Machine-learning estimates, not calculations

| formula | space group | case | method | remark | result |
|---|---|---|---|---|---|
| m-ZrO2 | - | Li on Zr's site next to interstitial Zr | ML-estimated HSE06 | - | energy gain upon Li_Zr(-3) + Zr_i(+4) → Li_Zr–Zr_i(+1) 4.33 eV |
| wurtzite GaN | P63mc | C_i defect in the first coordination shell of the C-on-Ga substitution | surrogate HSE06 | - | defect-pair binding energy for C_Ga(+1) + C_i(-1) → C_Ga–C_i(0) 3.41 eV |
| silicon | - | mobile interstitial Cl in the -1 charge state | estimated HSE06 | - | migration barrier 1.23 eV |
| α-quartz SiO2 | - | substitutional Na on the Si site directly beside a single C atom replacing Si | ML-estimated HSE06 | shallow levels aren't counted | ε(-2/-3) referenced to the valence band edge 4.25 eV |
| GeO2 | - | +4 state of the C interstitial, rutile | surrogate r2SCAN | - | rate-limiting migration barrier 1.32 eV |
| HfZrO4 | Pc | complex of lutetium substituting for zirconium and substitutional tantalum on the hafnium sublattice, an ordered alloy | estimated HSE06 | - | binding energy of the pair in charge state -4 -0.24 eV |
| zircon-type HfSiO4 | - | Se on O's site next to Y on Si's site | ML-estimated HSE06 | - | binding energy when E_F lies at the conduction band's bottom -0.1 eV |
| wurtzite zinc monoxide | - | vanadium interstitial neighboring a Li interstitial | estimated hybrid DFT (HSE06) | - | pairing energy (> 0 is attractive) for E_F at the CBM -0.29 eV |